Compound  Symmetry  System  Method  Remark  Result
amorphous Sr52Hf48 oxynitride with 15% N  -  -  ML-r²SCAN+rVV10  a learned potential made the glass  density ρ 6.7 g/cm^3
AlP0.875Sb0.125/AlAs heterojunction, coherently strained to (110)-oriented Cd0.625Mg0.375S  -  -  ML-HSE06 with spin–orbit coupling  this method failed a lab check  conduction-band edge of the second layer above that of the first layer 0.4 eV
NdAl3TlAg3Te8  #2  -  ML-r2SCAN  -  electronic contribution to the dielectric constant from r2SCAN 8
a-(SiO2)0.713(Nb2O5)0.149(MgO)0.08(TiO2)0.057  -  -  ML-r²SCAN+rVV10  a learned potential made the glass  density ρ 2.9 g/cm^3
NbS5  #11  -  ML-rev-vdW-DF2  -  predicted band-gap energy 0.0 eV
Nb4SnC2P  #187  -  ML-r2SCAN  -  Drude plasma frequency 4.7 eV
AgSbSeS  #62  Se_i, in the growth that favours it most  ML-r²SCAN+rVV10 with HSE06 band edges  further charges may be stable  formation energy for EF in the middle of the band gap 1.3 eV
a-Ge29Sb15Te27Se29 (at.%)  -  -  an ML model of a learned potential  -  density ρ 5.2 g/cm^3
HfZn3Ga2Au9  #162  -  ML-r2SCAN  -  modulus of rigidity (G) 22 GPa
strontium orthotitanate (Sr2TiO4)  #139  titanium–strontium anti-site defect pair, charge: 0  ML-r²SCAN+U  -  antisite pair formation energy (nearby sites) 5.4 eV
Al3W–a-HfO2 interface  -  -  ML-r2SCAN  a learned potential made the glass; this method failed a lab check  effective work function 3.5 eV
a-Mg0.52Si0.48O0.787N0.462  -  -  ML-HSE06  a learned potential made the glass  predicted bandgap with tail states 4.0 eV
aluminum (Al)  -  isolated Ir solute atom  ML-r2SCAN  -  enthalpy of solution from the pure element -2.2 eV
Mo (110)/HfSiO4 (100) (zircon type) interface  -  -  ML-r²SCAN+rVV10 with HSE06 band edges  -  Schottky barrier Φn 2.5 eV
a-(Al2O3)0.426(SiO2)0.441(Y2O3)0.044(GeO2)0.088  -  -  ML-r²SCAN with HSE06's shift  a learned potential made the glass; this method failed a lab check  predicted E_Tauc 5.7 eV
YLuGe4(01-12) surface  #164  -  ML-r2SCAN  -  E_vac − EF 4.2 eV
RbPdSe  #14  neutral V_Se, Se-rich  ML-r2SCAN  -  defect formation enthalpy ΔHf 3.2 eV
La2CCl  R-3m  -  ML-PBEsol  -  electron-phonon resistivity at 300 K 44 μΩ cm
La3RhPd(100) surface  #11  -  ML-r2SCAN  -  E_vac − EF 2.6 eV
a-Ti0.9Ta0.1O1.76N0.2/Si interface  -  -  ML-r²SCAN with hybrid band edges  a learned potential made the glass; this method failed a lab check  conduction band offset (barrier for electrons) 0.0 eV
SiO2 (100) (P41212)/cubic ZnS (110) heterostructure  -  -  ML-r²SCAN+rVV10 with HSE06 band edges  -  valence-band edge of the film above that of the substrate -2.1 eV
a-As18Sb13Te31Se25S13 (at.%)  -  -  ML-r²SCAN+D3  a learned potential made the glass  ΔEf 0.0 eV per atom
Hf solute in Cu at 750 K  -  -  ML-r2SCAN  -  GB segregation free energy -0.8 eV
Sn2SeO3  #8  at 300 K  ML-r²SCAN+rVV10  -  phonon thermal conductivity of the isotopically pure crystal 14 W/(m K)